Machine-learning estimates, not calculations

estimated r²SCAN+rVV10 predicts that BaS (100) [Fm3̄m] on a RuSi (110) [P2₁3] substrate has a work of separation W_sep of 0.92 J/m².

estimated r²SCAN+rVV10 predicts that Pm-3m KTaO3(110) on Pnnm CaCl2(100) has a work of separation W_sep of 0.64 J/m².

estimated r²SCAN+rVV10 gives P63/mmc Ti2InN(0001) on Pmmn Cu3Ge(001) a work of separation W_sep of 4.01 J/m².

estimated r²SCAN+rVV10 gives LaZn₅ (0001) [P6/mmm] on a PtTe₂ (0001) [P3̄m1] substrate a work of separation W_sep of 1.11 J/m².

estimated r²SCAN+rVV10 predicts that Fm-3m SrF2(110) on Amm2 BaTiO3(010) has a work of separation W_sep of 0.91 J/m².

estimated r²SCAN+rVV10 gives Pt₂Ge (101̄0) [P6̄2m] on a NbGa₃ (101) [I4/mmm] substrate a work of separation W_sep of 3.4 J/m².

estimated r²SCAN+rVV10 predicts that PbS (100) [Fm3̄m] on a SrZrO₃ (100) [Pm3̄m] substrate has a work of separation W_sep of 1.33 J/m².

estimated r²SCAN+rVV10 gives LuRh₂ (110) [Fd3̄m] on a Zr₅Te₆ (112̄0) [P3̄m1] substrate a work of separation W_sep of 2.95 J/m².

estimated r²SCAN+rVV10 predicts that P63/mmc Nb2GaC(0001) on R-3m MoB2(10-14) has a work of separation W_sep of 5.06 J/m².

estimated r²SCAN+rVV10 predicts that Al(001) on KBr(110) (rock salt structure) (remark: this method failed a lab check: a work of adhesion's change between two substrates) has a work of separation W_sep of 0.28 J/m².

estimated r²SCAN+rVV10 predicts that ScPd₃ (100) [Pm3̄m] on a Ni₃S₂ (101̄1) [R32] substrate has a work of separation W_sep of 2.71 J/m².

estimated r²SCAN+rVV10 predicts that Nb₅Te₄ (110) [I4/m] on a KH (100) [Fm3̄m] substrate (remark: this method failed a lab check: work of separation) has a work of separation W_sep of 0.27 J/m².

estimated r²SCAN+rVV10 gives NiGe (001) [Pnma] on a Hf₂Ge (101) [I4/mcm] substrate a work of separation W_sep of 3.13 J/m².

estimated r²SCAN+rVV10 gives Ir₃Si (001) [I4/mcm] on a La₂Si₂O₇ (011) [P2₁/c] substrate (remark: this method failed a lab check: work of separation) a work of separation W_sep of 1 J/m².

estimated r²SCAN+rVV10 gives VN (100) [Fm3̄m] on a VH₂ (111) [Fm3̄m] substrate a work of separation W_sep of 1.86 J/m².

estimated r²SCAN+rVV10 gives F-43m SiC(110) on Fm-3m GeTe(100) a work of separation W_sep of 1.56 J/m².

estimated r²SCAN+rVV10 gives YGa₂ (112̄0) [P6/mmm] on a GaAs (111)B [F4̄3m] substrate (remark: this method failed a lab check: work of separation) a work of separation W_sep of 1.94 J/m².

estimated r²SCAN+rVV10 predicts that CaPtO₃ (010) [Cmcm] on a Cu₂HgSiS₄ (010) [Pmn2₁] substrate has a work of separation W_sep of 0.89 J/m².

estimated r²SCAN+rVV10 predicts that SiC (110) (zinc blende type) with a La (111) overlayer (remark: this method failed its lab check) has a work of separation W_sep of 2.95 J/m².

estimated r²SCAN+rVV10 gives TiAl₃ (112) [I4/mmm] on a Ba₃SiO₅ (110) [I4/mcm] substrate (remark: this method failed a lab check: work of separation) a work of separation W_sep of 1.77 J/m².

estimated r²SCAN+rVV10 predicts that Ni₃S₂ (101̄1) [R32] on a MgRh₂O₄ (110) [Fd3̄m] substrate (remark: this method failed a lab check: work of separation) has a work of separation W_sep of 1.64 J/m².

estimated r²SCAN+rVV10 predicts that shcherbinaite-type V₂O₅ (001) with an Al (111) overlayer (remark: this method failed a lab check: a work of adhesion's change between two substrates) has a work of separation W_sep of 2.5 J/m².

estimated r²SCAN+rVV10 gives P63/mmc NbSe2(0001) on P4/mbm YB4(100) a work of separation W_sep of 1.51 J/m².

estimated r²SCAN+rVV10 gives YbHg (110) [Pm3̄m] on a Sb₂Te₂Se (0001) [R3̄m] substrate (remark: this method failed a lab check: work of separation) a work of separation W_sep of 1.07 J/m².